Estimates, from a fitted model

Columns: ML-estimated formation enthalpy [eV/atom]; ML-estimated mean atomic volume [Å³ per atom]
ThRh₀.₉₅Ru₀.₀₅ -0.9 22.5
Np₂O₃ -3.4 14.80
Am₂InAs₃ -1.0 25.3
HPaO₂ -2.8 10.89
Pu₃NiTe₃S₁₆ -0.74 23.7
U₂₃Lu₆ -0.04 23.0
NpTi₂O₆ -3.4 12.17
Er₂Th₂O₇ -4.1 14.27
Yb₂PaCoO₇ [#227] -3.3 12.48
ThCl₃.₉Br₀.₁ -2.5 27.3
plutonium disulfide -1.9 20.7
Po₀.₁Hf₀.₉Br₂.₈₇ -1.5 31.8
AcNdCl₆ -2.8 27.3
Pd₂Th [#191] -0.9 20.4
PuSiSe4 -1.1 25.9
AcF3 -4.4 15.34
Na₂UTiO₆ -3.0 12.85